{"compound": "orthorhombic ordered Mg₀.₇₅Zn₀.₂₅S", "space_group": "Pmn2₁", "system": "evaluated at temperature T = 300 K", "method": "ML-r2SCAN+rVV10", "κ_lat (c axis) [W/m-K]": 15.3}